Estimated by a model fitted to DFT

Within estimated r2SCAN+rVV10, tetragonal Y2BiO2(101) on top of tetragonal VNi3(101) is found to have a work per unit area to separate the interface into two free surfaces of 2.49 J/m^2. orthorhombic InGaN2(010) [wurtzite (10-10)] on top of tetragonal K2HgO2(110) was studied in estimated r2SCAN+rVV10, where its work per unit area to separate the interface into two free surfaces equals 0.86 J/m^2. Re(0001) on Pt-ended PtCoO2(0001) (delafossite structure) was studied in estimated r2SCAN+rVV10 (remark: this method has passed no lab check, and failed one on pairs that react), where its reversible work per unit area to separate the interface into two free surfaces equals 6.42 J/m^2. Pt3Sn(111) on top of MnP-type IrSi(011) was studied in estimated r2SCAN+rVV10 (remark: this method has passed no lab check, and failed one on pairs that react), where its reversible work per unit area to separate the interface into two free surfaces equals 3.01 J/m^2. Within estimated r2SCAN+rVV10, trigonal Co2AlSi2(01-11) on top of fcc Al(111) is found to have a work per unit area to separate the interface into two free surfaces of 2.4 J/m^2. Within estimated r2SCAN+rVV10, Fddd TiSi2(001) on Pm-3m SrTl(110) is found to have a work per unit area to separate the interface into two free surfaces of 1.67 J/m^2. Within estimated r2SCAN+rVV10, bcc W(110) on top of hexagonal Ti(0001) is found to have a work per unit area to separate the interface into two free surfaces of 5.82 J/m^2. Fm-3m LaBi(100) on P63/mmc BaNiO3(10-10) was studied in estimated r2SCAN+rVV10 (remark: this method failed a lab check: work of separation), where its work per unit area to separate the interface into two free surfaces equals 1.31 J/m^2. Within estimated r2SCAN+rVV10, bcc Cs(110) on top of anti-ThCr2Si2-type Gd2BiO2(001) is found to have a work per unit area to separate the interface into two free surfaces of 1.1 J/m^2. rutile RuO2(100) on top of cubic LaNi2(111) was studied in estimated r2SCAN+rVV10, where its work per unit area to separate the interface into two free surfaces equals 3.65 J/m^2. Within estimated r2SCAN+rVV10, Fd-3m ZnAl2O4(100) on P42/nmc HfO2(001) is found to have a work per unit area to separate the interface into two free surfaces of 2.98 J/m^2. orthorhombic IrSi(011) on top of rhombohedral Sr2NI(0001) was studied in estimated r2SCAN+rVV10 (remark: this method failed a lab check: work of separation), where its work per unit area to separate the interface into two free surfaces equals 0.33 J/m^2. hexagonal Ru7B3(0001) on top of rhombohedral GeSb2Te4(0001) was studied in estimated r2SCAN+rVV10 (remark: this method failed a lab check: work of separation), where its work per unit area to separate the interface into two free surfaces equals 2.48 J/m^2. Fm-3m Au(110) on Pnnm FeAs2(010) was studied in estimated r2SCAN+rVV10 (remark: this method failed a lab check: work of separation), where its work per unit area to separate the interface into two free surfaces equals 1.71 J/m^2. Within estimated r2SCAN+rVV10, CuAu(101) on top of rock salt-type ZrN(001) (remark: this method has passed no lab check, and failed one on pairs that react) is found to have a reversible work per unit area to separate the interface into two free surfaces of 2.34 J/m^2. Within estimated r2SCAN+rVV10, rhombohedral NiS(10-11) on top of tetragonal Ba2ZrO4(001) (remark: this method failed a lab check: work of separation) is found to have a work per unit area to separate the interface into two free surfaces of 0.56 J/m^2. Within estimated r2SCAN+rVV10, Ta(110) on top of scheelite-type HfGeO4(001) (remark: this method failed a lab check: a work of adhesion's change between two substrates) is found to have a reversible work per unit area to separate the interface into two free surfaces of 3.26 J/m^2. R-3c Ni3C(10-14) on Fm-3m SrSe(100) was studied in estimated r2SCAN+rVV10 (remark: this method failed a lab check: work of separation), where its work per unit area to separate the interface into two free surfaces equals 1.56 J/m^2. Cu(001) on Ti-ended Ti2AlN(0001) (211 MAX structure) was studied in estimated r2SCAN+rVV10 (remark: this method has passed no lab check, and failed one on pairs that react), where its reversible work per unit area to separate the interface into two free surfaces equals 4.64 J/m^2. P4/mmm BaNb4O6(100) on Pm-3m ScAl3(110) was studied in estimated r2SCAN+rVV10, where its work per unit area to separate the interface into two free surfaces equals 2.26 J/m^2. Pm-3m Ni3Si(110) on P63/mmc Hf2S(0001) was studied in estimated r2SCAN+rVV10, where its work per unit area to separate the interface into two free surfaces equals 5.12 J/m^2. cubic HfC(100) on top of orthorhombic Ca2SnO4(101) was studied in estimated r2SCAN+rVV10 (remark: this method failed a lab check: work of separation), where its work per unit area to separate the interface into two free surfaces equals 1.31 J/m^2. fcc Rh(100) on top of rock-salt KI(110) was studied in estimated r2SCAN+rVV10 (remark: this method failed a lab check: work of separation), where its work per unit area to separate the interface into two free surfaces equals 0.84 J/m^2. Within estimated r2SCAN+rVV10, hexagonal ZrB2(10-11) on top of cubic LaSn3(110) is found to have a work per unit area to separate the interface into two free surfaces of 1.85 J/m^2.